Estimates, from a fitted model

Columns: ML-estimated formation energy [eV/atom]; ML-estimated volume per atom [Å³]; ML-estimated Debye temperature [K]; ML-estimated total thermal conductivity [W/(m K)]
HgHfN2 is -0.80 14.4 250 7.8
CoFe0.27Cr1.73O4 is -2.06 10.3 560 7.3
Na2CrS4 is -0.90 23 240 1.46
Br4PdRb2 is -1.41 37 130 0.95
MoH2O4 is -1.53 11.4 320 2.44
Si3Pb5O11 is -2.12 16.1 260 1.72
Al4Sn3 is 0.01 24 290 5.6
Cu2.11Co0.89Cl4 is -0.86 21 200 1.11